Output of a DFT surrogate for known or invented materials.

## MgCo4Ge11 (P2/m)
ML-r2SCAN results
Im ε_inter at ħω = 0.75 eV: 24.4

## Y10Ge3B3 (P-62m)
ML-r2SCAN results
Im ε_inter at ħω = 0.75 eV: 23.4